Surrogate-model predictions

ML-r²SCAN+rVV10 run on P-6m2 NbN(10-11) on Fd-3m LaMg2(111) finished: work of separation = 2.54 J/m²
ML-r²SCAN+rVV10 run on P63/mmc Ti3SiC2(0001) on R-3m As(0001) finished: work of separation = 2.63 J/m²
ML-r²SCAN+rVV10 run on FeB(001)/RbAlF4(100) interface (remark: this method failed a lab check: work of separation) finished: work of separation = 0.44 J/m²
ML-r²SCAN+rVV10 run on Al(001)/YF3(111) (remark: this method failed a lab check: a work of adhesion's change between two substrates) finished: work of separation = 0.45 J/m²
ML-r²SCAN+rVV10 run on ThTe(111)/ilmenite-type CaSnO3(0001) interface (remark: this method failed a lab check: work of separation) finished: work of separation = 1.96 J/m²
ML-r²SCAN+rVV10 run on FeNi3(110)/RbHoS2(10-14) interface (remark: this method failed a lab check: work of separation) finished: work of separation = 1.56 J/m²
ML-r²SCAN+rVV10 run on tetragonal MoO2(001)/NaTmS2(10-14) interface (remark: this method failed a lab check: work of separation) finished: work of separation = 1.13 J/m²
ML-r²SCAN+rVV10 run on Zr5Si3(10-10)/Sr2ZnN2(001) interface (remark: this method failed a lab check: work of separation) finished: work of separation = 2.38 J/m²